crystal  symmetry  system  method  remark  result
cubic La6Cr2Fe10Sn15Ir  F-43m, No. 216  -  ML-r2SCAN  -  ħω_p 1.77 eV
tetragonal Mg4Zn2Sn9Pd9  I4/mmm, No. 139  -  ML-r2SCAN  -  compression modulus 96 GPa
VRh/GaP(001)  -  -  ML-r2SCAN  -  specific interfacial energy 0.19 J m-2
tetragonal ordered In0.5Al0.5P  I-42d, No. 122  interstitial P  ML-HSE06  further charges may be stable  charge-state transition level (0/1+) referenced to the VBM 1.13 eV
rhombohedral Cu3Al4SbSe6  R3, No. 146  (0001) face  ML-r2SCAN  -  specific surface energy 0.39 J m-2
Ag26Ge37Se24Te13 glass  -  -  ML-r2SCAN+rVV10  a learned potential made the glass  formation energy relative to the pure elements 0.01 eV/atom
Li8Ta2O9  P-1  N on O's site  ML-r2SCAN with HSE06 band edges  further charges may be stable  charge-state transition level (0/1+) referenced to the VBM 1.48 eV
Be2Al3BO8  P1  -  ML-HSE06  -  predicted band gap 8.27 eV
monoclinic Mg4ScAl4Pd4Pt3  P2/m, No. 10  -  ML-r2SCAN  -  ħω_p 5.51 eV
amorphous Ga80As20 oxide  -  -  ML-r2SCAN+rVV10  a learned potential made the glass  mass density (ρ) 5.00 g/cm3
Sr3Hf12NbN4  P-6m2  -  ML-PBEsol  -  heat of formation -0.61 eV/atom
Ni2Si/4H-SiC(0001)  -  -  ML-r2SCAN with HSE06 band edges  this method failed a lab check  n-type SBH 1.54 eV